Estimates for ideal, clean interfaces

{"formula": "hexagonal PtSb(101̄1) deposited on hexagonal Tc(101̄0)", "xc": "ML-predicted r²SCAN+rVV10", "ideal work of separation (W_sep) [J/m^2]": 3.2}
{"formula": "hexagonal Ti(0001) deposited on cubic La(100)", "xc": "ML-predicted r²SCAN+rVV10", "ideal work of separation (W_sep) [J/m^2]": 2.7}
{"formula": "cubic PbS(100) deposited on rhombohedral TlBiS₂(101̄4)", "xc": "ML-predicted r²SCAN+rVV10", "ideal work of separation (W_sep) [J/m^2]": 0.9}
{"formula": "P63/mcm Hf5Ge3(0001) on F-43m InP(111)A", "xc": "ML-predicted r²SCAN+rVV10", "remark": "this method failed a lab check: work of separation", "ideal work of separation (W_sep) [J/m^2]": 2.6}
{"formula": "P63/mmc Ti2AlC(0001) on Fm-3m Pt(100)", "xc": "ML-predicted r²SCAN+rVV10", "ideal work of separation (W_sep) [J/m^2]": 6.4}
{"formula": "tetragonal Rb₂HgO₂(101) deposited on tetragonal HfO₂(001)", "xc": "ML-predicted r²SCAN+rVV10", "ideal work of separation (W_sep) [J/m^2]": 0.3}
{"formula": "hexagonal Ti₂GaC(0001) deposited on hexagonal CuS(0001)", "xc": "ML-predicted r²SCAN+rVV10", "ideal work of separation (W_sep) [J/m^2]": 4.9}
{"formula": "trigonal PtTe₂(0001) deposited on hexagonal Pt₂Ge(101̄0)", "xc": "ML-predicted r²SCAN+rVV10", "ideal work of separation (W_sep) [J/m^2]": 1.3}
{"formula": "cubic HfPdSn(110) deposited on cubic TmNiSb(110)", "xc": "ML-predicted r²SCAN+rVV10", "ideal work of separation (W_sep) [J/m^2]": 3.6}
{"formula": "orthorhombic TaB(001) deposited on orthorhombic LaAsTe(101)", "xc": "ML-predicted r²SCAN+rVV10", "remark": "this method failed a lab check: work of separation", "ideal work of separation (W_sep) [J/m^2]": 1.6}
{"formula": "cubic SrPd₂(111) deposited on orthorhombic AuSn₄(010)", "xc": "ML-predicted r²SCAN+rVV10", "ideal work of separation (W_sep) [J/m^2]": 2}
{"formula": "hexagonal Co(0001) deposited on orthorhombic ScAlN₂(010) [wurtzite (10-10)]", "xc": "ML-predicted r²SCAN+rVV10", "remark": "this method failed a lab check: work of separation", "ideal work of separation (W_sep) [J/m^2]": 2}
{"formula": "cubic TbMg(100) deposited on cubic NbRuSb(100)", "xc": "ML-predicted r²SCAN+rVV10", "remark": "this method failed a lab check: work of separation", "ideal work of separation (W_sep) [J/m^2]": 2.8}
{"formula": "cubic Ba₃SnO(100) deposited on cubic LaMg₃(100)", "xc": "ML-predicted r²SCAN+rVV10", "ideal work of separation (W_sep) [J/m^2]": 1.4}
{"formula": "Fm-3m ScSe(100) on Fm-3m RbF(100)", "xc": "ML-predicted r²SCAN+rVV10", "remark": "this method failed a lab check: work of separation", "ideal work of separation (W_sep) [J/m^2]": 0.5}
{"formula": "rhombohedral GeTe(112̄0) deposited on tetragonal KrF₂(101)", "xc": "ML-predicted r²SCAN+rVV10", "ideal work of separation (W_sep) [J/m^2]": 1.8}
{"formula": "tetragonal Mo₂N(100) deposited on monoclinic Ni₃Sn₄(001)", "xc": "ML-predicted r²SCAN+rVV10", "ideal work of separation (W_sep) [J/m^2]": 2.4}
{"formula": "hexagonal V₂AlC(101̄0) deposited on monoclinic TaAs₂(101̄)", "xc": "ML-predicted r²SCAN+rVV10", "ideal work of separation (W_sep) [J/m^2]": 1.4}
{"formula": "hexagonal ScB₂(101̄1) deposited on hexagonal GaN(101̄0)", "xc": "ML-predicted r²SCAN+rVV10", "remark": "this method failed a lab check: work of separation", "ideal work of separation (W_sep) [J/m^2]": 2.2}
{"formula": "orthorhombic Ta₅B₆(010) deposited on hexagonal TiB₂(101̄1)", "xc": "ML-predicted r²SCAN+rVV10", "ideal work of separation (W_sep) [J/m^2]": 4.6}
{"formula": "hexagonal Pt₂Si₃(0001) deposited on trigonal PtSe₂(0001)", "xc": "ML-predicted r²SCAN+rVV10", "ideal work of separation (W_sep) [J/m^2]": 1.5}
{"formula": "Pm-3m RuAl(111) on P-6m2 MoP(10-11)", "xc": "ML-predicted r²SCAN+rVV10", "ideal work of separation (W_sep) [J/m^2]": 4.2}
{"formula": "cubic CuS₂(100) deposited on cubic ZnAl₂O₄(100)", "xc": "ML-predicted r²SCAN+rVV10", "remark": "this method failed a lab check: work of separation", "ideal work of separation (W_sep) [J/m^2]": 1.1}
{"formula": "P42/mnm Ti2N(111) on Pmmm KAuO2(011)", "xc": "ML-predicted r²SCAN+rVV10", "remark": "this method failed a lab check: work of separation", "ideal work of separation (W_sep) [J/m^2]": 5.2}
{"formula": "rhombohedral Bi₃Se₄(0001) deposited on tetragonal Fe₂B(001)", "xc": "ML-predicted r²SCAN+rVV10", "ideal work of separation (W_sep) [J/m^2]": 2.4}
{"formula": "P4/mbm Hf3Ge2(100) on Pnma Co2Si(100)", "xc": "ML-predicted r²SCAN+rVV10", "ideal work of separation (W_sep) [J/m^2]": 5.6}
{"formula": "cubic MgO(100) deposited on tetragonal ZrO₂(001)", "xc": "ML-predicted r²SCAN+rVV10", "ideal work of separation (W_sep) [J/m^2]": 0.7}
{"formula": "Li(110)/GeO₂(110) (rutile type) interface", "xc": "ML-predicted r²SCAN+rVV10", "remark": "this method failed a lab check: a work of adhesion's change between two substrates", "separation work [J/m^2]": 2.4}
{"formula": "hexagonal Co(0001) deposited on cubic AlP(111)A", "xc": "ML-predicted r²SCAN+rVV10", "remark": "this method failed a lab check: work of separation", "ideal work of separation (W_sep) [J/m^2]": 2.7}
{"formula": "cubic NiAl(110) deposited on monoclinic Pt₃Si(101̄)", "xc": "ML-predicted r²SCAN+rVV10", "ideal work of separation (W_sep) [J/m^2]": 3.3}
{"formula": "orthorhombic HfSi₂(010) deposited on cubic NaCl(100)", "xc": "ML-predicted r²SCAN+rVV10", "remark": "this method failed a lab check: work of separation", "ideal work of separation (W_sep) [J/m^2]": 0.2}
{"formula": "cubic Li(110) deposited on monoclinic HfO₂(111)", "xc": "ML-predicted r²SCAN+rVV10", "remark": "this method failed a lab check: work of separation", "ideal work of separation (W_sep) [J/m^2]": 1.2}